Estimates, from a fitted model

Columns: ML-estimated direct energy gap [eV]; ML-estimated total thermal conductivity [W/(cm K)]; ML-estimated volume per atom [Å³/atom]
Ba₂NdFe₂AgSe₆: 1.02, 0.0072, 25.8
LaSi9N13: 5.15, 0.12, 11.38
SrHoFe2As3: 0.39, 0.020, 20.3
LaBiS₃: 1.30, 0.0070, 24.8
CoCuS2 (space group I-42d): 0.81, 0.09, 16.29
CuAl₂Se₄: 1.57, 0.024, 22.8
EuAsS₃: 1.55, 0.014, 23.2
monoclinic Eu₂ZnIrO₆ (space group P2₁/c, No. 14): 1.23, 0.037, 12.07
Tl2S3: 1.80, 0.0074, 25.8
Ho1.84Y0.16S3: 2.33, 0.016, 22.5
CrSeI: 1.24, 0.029, 26.4
La3GdN4: 1.22, 0.027, 17.60
Co₂SiZnS₄: 1.54, 0.032, 17.51
(OH₃WH₃)₃Bi₂I₉: 1.90, 0.010, 19.33
CaLa₂Ti₃S₁₀: 1.20, 0.0068, 20.9
monoclinic Rb₂In₂S₃Se (space group C2/c, No. 15): 3.25, 0.012, 30.3
Cs₆Mn₂Se₂S₃: 2.87, 0.0072, 36.9
NiGa₂Te₄: 0.65, 0.024, 27.2
LuH3Br6: 5.22, 0.009, 26.2
Rb₂Si₂Pd: 1.66, 0.015, 30.8
Bi₂Te₂.₀₇Se₀.₉₃: 0.22, 0.010, 32.4
BaAl₆P₄: 1.58, 0.026, 21.2
SrLaCuS₃: 2.59, 0.013, 23.1